crystal & functional & remark & work of separation W_sep without relaxation [J m⁻²] \\
\hline
Hf3Ru on amorphous HfO2 with 7 O/nm² between them & ML-r2SCAN meta-GGA & a learned potential made the glass & 3.6 \\